Surrogate-model predictions

Q: What does ML-DFT-HSE06 give for a complex of Li on the Ga site and a Ga monovacancy in monoclinic gallium oxide (remark: shallow levels aren't counted)?
A: The E(2+/+) - E_VBM is 0.76 eV.

Task: estimate the ML-DFT-HSE06 result for Mg on Si's site next to P on Si's site in 3C-SiC [F-43m] (remark: shallow levels aren't counted).
Answer: E(+/0) - E_VBM 0.2 eV

Q: What does estimated DFT-HSE06 give for Ga on Al's site next to N on O's site in alpha-Al2O3 [R-3c] (remark: shallow levels aren't counted)?
A: The E(-/3-) - E_VBM is 8.05 eV.

Q: What does surrogate DFT-HSE06 give for P on Se's site next to Si on W's site in 2H-WSe2 [P63/mmc] (remark: shallow levels aren't counted)?
A: The E(-/2-) - E_VBM is 0.98 eV.

Task: estimate the estimated DFT-HSE06 result for a complex of As on the Si site and Nb on the Si site in alpha-quartz silica [P3221] (remark: shallow levels aren't counted).
Answer: E(2+/0) - E_VBM 2.9 eV

Task: estimate the ML-estimated DFT-HSE06 result for B on Hf's site next to Ta on Hf's site in monoclinic HfO2 [P21/c] (remark: shallow levels aren't counted).
Answer: E(2-/3-) - E_VBM 5.41 eV

Task: estimate the surrogate DFT-HSE06 result for a complex of Ba on the Ga site and a N interstitial in gallium nitride (GaN) (remark: shallow levels aren't counted).
Answer: E(+/0) - E_VBM 1.26 eV

Q: What does estimated DFT-HSE06 give for a complex of Fe on the Al site and Ga on the N site in aluminum nitride (AlN) (remark: shallow levels aren't counted)?
A: The E(0/-) - E_VBM is 3.38 eV.

Q: What does surrogate DFT-HSE06 give for Sr on Ga's site next to Y on Zn's site in InGaZnO4 [P2/m] (an ordered alloy) (remark: shallow levels aren't counted)?
A: The E(2+/+) - E_VBM is 0.18 eV.

Q: What does surrogate DFT-HSE06 give for a complex of In on the Zr site and N on the O site in monoclinic zirconia (remark: shallow levels aren't counted)?
A: The E(4+/3+) - E_VBM is 1.01 eV.

Q: What does estimated DFT-HSE06 give for a complex of Al on the Hf site and Sc on the Zr site in monoclinic HZO (HfZrO4) [Pc] (an ordered alloy) (remark: shallow levels aren't counted)?
A: The E(2+/+) - E_VBM is 0.46 eV.

Q: What does estimated DFT-HSE06 give for a complex of a substitutional Pt atom and a Si interstitial in silicon (Si) (remark: shallow levels aren't counted)?
A: The E(2+/+) - E_VBM is 0.23 eV.